Machine-learning estimates, not calculations

Calculations on hexagonal Ti₂GaC(0001) with a cubic LuRh₂(110) overlayer with estimated r2SCAN+rVV10 yield a work of separation of 4.65 J/m². With estimated r2SCAN+rVV10, we obtain for Fe(110) on TiSi2(001) (C49 structure) (remark: this method has passed no lab check, and failed one on pairs that react) a work of separation of 3.96 J/m². Calculations on cubic ZrO₂(110) with a η′-Cu₆Sn₅(100) overlayer with estimated r2SCAN+rVV10 (remark: this method failed a lab check: work of separation) yield a work of separation of 0.88 J/m². With estimated r2SCAN+rVV10, we obtain for rhombohedral PdCoO₂(01-12) with a β-W(110) overlayer a work of separation of 3.57 J/m². With estimated r2SCAN+rVV10, we obtain for hexagonal YCu₅(0001) with a trigonal Ti₆O(0001) overlayer a work of separation of 4.34 J/m². Calculations on trigonal Co₂AlSi₂(0001) with a cubic MgAg(111) overlayer with estimated r2SCAN+rVV10 yield a work of separation of 2.2 J/m². Calculations on rhombohedral NaScO₂(0001) with a cubic ScB₁₂(111) overlayer with estimated r2SCAN+rVV10 (remark: this method failed a lab check: work of separation) yield a work of separation of 0.93 J/m². With estimated r2SCAN+rVV10, we obtain for tetragonal FePt(001) with a cubic ZrIr₃(111) overlayer a work of separation of 4.85 J/m². Calculations on perovskite Ti₃AlN(110) with a tetragonal Mo₅Si₃(110) overlayer with estimated r2SCAN+rVV10 yield a work of separation of 4.24 J/m². Calculations on tetragonal CoPt(001) with an orthorhombic MoP₂(021) overlayer with estimated r2SCAN+rVV10 yield a work of separation of 3.69 J/m². Calculations on cubic NaCl(100) with a hexagonal Ru₂B₃(10-12) overlayer with estimated r2SCAN+rVV10 (remark: this method failed a lab check: work of separation) yield a work of separation of 0.58 J/m². Calculations on Pca21 Bi2MoO6(120) on F-43m AlAs(110) with estimated r2SCAN+rVV10 yield a work of separation of 1.06 J/m². With estimated r2SCAN+rVV10, we obtain for hexagonal CuScO₂(11-20) with a tetragonal ZnGeAs₂(100) overlayer a work of separation of 1.13 J/m². Calculations on tetragonal Mo₃B₂(100) with a fcc Pd(100) overlayer with estimated r2SCAN+rVV10 yield a work of separation of 4.68 J/m². Calculations on NaCl-type LaBi(100) with a hexagonal Nb₅N₆(10-10) overlayer with estimated r2SCAN+rVV10 yield a work of separation of 2.14 J/m². Calculations on monoclinic BaBiO₃(10-1) with a hexagonal SrAs(10-10) overlayer with estimated r2SCAN+rVV10 yield a work of separation of 2.09 J/m². Calculations on hexagonal MoSe₂(0001) with a rhombohedral RbTmO₂(10-14) overlayer with estimated r2SCAN+rVV10 yield a work of separation of 0.39 J/m². With estimated r2SCAN+rVV10, we obtain for orthorhombic Co₂Si(100) with an α-Th(100) overlayer a work of separation of 4.74 J/m². With estimated r2SCAN+rVV10, we obtain for tetragonal SnF₄(001) with a cubic MgAl₂O₄(100) overlayer a work of separation of 2.16 J/m². Calculations on Li₂O(111) with a Ga(010) overlayer with estimated r2SCAN+rVV10 (remark: this method failed a lab check: a work of adhesion's change between two substrates) yield a work of separation of 0.52 J/m². Calculations on tetragonal AuI(001) with a cubic BaSe(100) overlayer with estimated r2SCAN+rVV10 yield a work of separation of 0.25 J/m². Calculations on tetragonal InGaP₂(001) [zincblende (100)] with a kesterite Cu₂ZnSnS₄(001) overlayer with estimated r2SCAN+rVV10 yield a work of separation of 1.91 J/m². With estimated r2SCAN+rVV10, we obtain for I4/mmm In(101) on P63/mmc K3Sb(10-10) (remark: this method failed a lab check: work of separation) a work of separation of 0.7 J/m². With estimated r2SCAN+rVV10, we obtain for L12 ScRh₃(100) with a cubic Laves phase ZrW₂(110) overlayer a work of separation of 5.96 J/m².